These calculated values have been blurred a little, so none is exact.

This section concerns tantalum containing dissolved germanium at 650 kelvin, whose segregation energy at the most favourable site in approximate r2SCAN is -1.8 eV.
The approximate r2SCAN prediction for the segregation energy at the most favourable site of iridium containing dissolved platinum at 450 kelvin is -0.7 eV.
The segregation energy at the most favourable site for Li in Pd at 800 K, according to approximate r2SCAN, is about -0.14 eV.
Note on platinum containing dissolved tungsten at 750 kelvin: segregation energy at the most favourable site with approximate r2SCAN is about -0.2 eV.
